Compound & Space group & Method & Remark & Result \\
\hline
tetragonal MnHf$_{3}$N$_{4}$ & I4/mmm, no. 139 & ML-r²SCAN & - & resistivity times mean free path along best axis 12 ×10⁻¹⁶ Ω m² \\
Ca2Hf7O16 & R-3 & ML-r2SCAN shifted to the HSE06 gap & - & direct absorption at 589 nm 0 per μm \\
a-(In$_{2}$O$_{3}$)$_{0.361}$(ZnO)$_{0.435}$(SnO$_{2}$)$_{0.204}$ & - & ML-r2SCAN+rVV10 & a learned potential made the glass & mean bond length 2.10 Å \\
tetragonal La$_{3}$Sn$_{2}$O$_{6}$ & I4/mmm, no. 139 & ML-r2SCAN+U & - & isochoric specific heat at 298 K 0.32 J/(g K) \\